Surrogate-model predictions

Calculations on interstitial Cu paired with a Cu atom at an interstitial site in α-Al2O3 with estimated HSE06 yield a fixed-charge binding energy for Cu_i(+1) + Cu_i(+1) → Cu_i–Cu_i(+2) of 0.05 eV.